At the ML-DFT-r2SCAN level, Mg/Mo site exchange in BaMgMoO₅ (P2₁/c, No. 14) (charge: 0) shows a swap energy ΔE_swap for two nearby atoms of 3.6 eV.

At the ML-r2SCAN+rVV10 level, amorphous Si62La29Ni9 oxide (remark: a learned potential made the glass) shows a formation energy per atom of -3.2 eV atom⁻¹.

According to ML-r2SCAN+rVV10, Mg₃TeO₂ (C2/c, No. 15) has an electron effective mass m* of 0.3 m0.

At the ML-DFT-HSE06 level, KPdF₄ (Cmc2₁, No. 36) shows a predicted bandgap of 2.1 eV.

At the ML-DFT-r2SCAN level, the (01-12) surface of SmCo12B6 (R-3m) shows an electron work function of 4.4 eV.

According to ML-r2SCAN+rVV10 with HSE06 band edges, MoO₂(100) (P2₁/c) on top of Li₂O(111) (Fm3̄m) (remark: this method failed a lab check) has an electron barrier height of 4.7 eV.

At the ML-DFT-r2SCAN level, Hf₂Ta₃Si₂P₃N₅ (P3̄1m, No. 162) shows a compression modulus of 120 GPa.

According to ML-r2SCAN+U, Li2ZnCoF6 (R3) has an effective mass of holes of 27 m0.